{"compound": "C5H10Br2O2", "space_group": "P21/c", "method": "ML-DFT-HSE06", "predicted bandgap energy [eV]": 5.81}
{"compound": "copper indium sulfide (101) deposited on Sr3SiO (001), fit 2", "method": "ML-r2SCAN+rVV10", "remark": "this method failed a lab check", "ideal work of separation (W_sep) [J/m^2]": 1.68}
{"compound": "TiPt8 contact to β-Ga2O3 (001)", "method": "ML-DFT-r2SCAN", "interface energy per unit area [J/m^2]": 1.27}
{"compound": "YZr2Co2FeSb3", "space_group": "P3m1", "system": "temperature: 300", "method": "ML-DFT-r2SCAN", "average lattice thermal conductivity κL at 300 K without isotope scattering (Boltzmann transport equation, r2SCAN) [W/m-K]": 11.0}
{"compound": "Ga4Se3S", "space_group": "P63mc", "method": "ML-DFT-r2SCAN", "average linear thermal expansion coefficient at 300 K [ppm/K]": 9.8}
{"compound": "Si1−xGex (x = 0.5)/Si1−xGex (x = 0.28125) heterojunction grown on In0.4375Ga0.5625P(001)", "method": "ML-HSE06 + spin-orbit coupling", "remark": "this method failed a lab check", "valence band offset of Si0.5Ge0.5 with respect to Si0.71875Ge0.28125 [eV]": 0.13}
{"compound": "Pb3V2O8(0001)", "space_group": "R-3m", "method": "ML-DFT-r2SCAN", "E_vac − E_VBM [eV]": 5.45}
{"compound": "P-3m1 TiSe2(0001) on P-4m2 InGaAs2(100) [zincblende (110)], fit 4", "method": "ML-r2SCAN+rVV10 with HSE06 band edges", "remark": "this method failed a lab check", "φBn [eV]": 0.58}
{"compound": "Mn6CoPdF16", "space_group": "Cmmm", "method": "ML-r2SCAN+U", "electron band mass [m0]": 9.1}
{"compound": "NaAlVF6", "space_group": "P-31c", "method": "ML-DFT-r2SCAN", "high-frequency dielectric constant": 2.03}
{"compound": "strontium fluoride (110) deposited on TiMo (100) (Fd-3m) [bcc (100)]", "method": "ML-r2SCAN+rVV10", "remark": "this method failed a lab check", "ideal work of separation (W_sep) [J/m^2]": 1.02}
{"compound": "Li2PtH3", "space_group": "Immm", "method": "ML-DFT-r2SCAN", "free-carrier plasma frequency [eV]": 5.36}
{"compound": "zinc (0001)/ZrO2-ended barium zirconate (001)", "method": "ML-r2SCAN+rVV10 with HSE06 band edges", "φBn [eV]": 1.59}
{"compound": "gallium arsenide/In0.25Al0.25Ga0.5As0.0625P0.9375 heterojunction grown on Ge(110)", "method": "ML-HSE06 + spin-orbit coupling", "remark": "this method failed a lab check", "valence band offset of GaAs with respect to In0.25Al0.25Ga0.5As0.0625P0.9375 [eV]": 0.53}
{"compound": "BaSrZr2O6(1 3 0)", "space_group": "Imm2", "system": "from the bulk band edges", "method": "ML-DFT-r2SCAN", "E_vac − E_VBM [eV]": 5.30}
{"compound": "Fe(110) on MgWO4(−111) (wolframite structure)", "method": "ML-r2SCAN+rVV10 with HSE06 band edges", "φBn [eV]": 0.85}
{"compound": "P6/mmm AlB2(0001) on Pnma MoO3(100)", "method": "ML-r2SCAN+rVV10 with HSE06 band edges", "remark": "this method failed a lab check", "φBn [eV]": 0.24}
{"compound": "TiTa2CO2", "space_group": "Amm2", "method": "ML-DFT-r2SCAN", "shear modulus [GPa]": 161}
{"compound": "Pnma IrSi(010) on P63mc BeO(0001)A", "method": "ML-r2SCAN+rVV10", "remark": "this method failed a lab check", "ideal work of separation (W_sep) [J/m^2]": 1.72}
{"compound": "Li4Ca2SnSe2", "space_group": "Cmcm", "method": "ML-r2SCANh", "ΔEf [eV per atom]": -1.27}
{"compound": "Tl2MoS6", "space_group": "P321", "method": "ML-r2SCANh", "remark": "without LO-TO splitting", "highest Γ-point phonon frequency [cm⁻¹]": 481}
{"compound": "Sr4Ru2O", "space_group": "I4/mmm", "system": "(112) surface", "method": "ML-r2SCAN+rVV10", "surface energy γ [J/m^2]": 0.68}
{"compound": "amorphous Si46Ta33La21 oxynitride with 40% N", "method": "ML-DFT-HSE06", "remark": "a learned potential made the glass", "predicted Eg (with band tails) [eV]": 3.61}
{"compound": "Sn(100) on C(111) (diamond structure)", "method": "ML-r2SCAN+rVV10", "remark": "this method failed a lab check", "separation work [J/m^2]": 0.54}